Estimates, from a fitted model

Columns: ML-estimated Vickers hardness [GPa]; ML-estimated enthalpy of formation from the elements [eV/at.]; ML-estimated characteristic Debye temperature [kelvin]; ML-estimated melting point [K]
intermetallic ErVMn4: 6.9 -0.16 350 1508
intermetallic MoGa: 5.2 -0.18 410 1689
intermetallic Zr4Au: 3.10 -0.29 260 1642
intermetallic Mn2In: 3.71 0.00 330 1292
intermetallic LaAu6Fe12: 5.3 -0.04 270 1472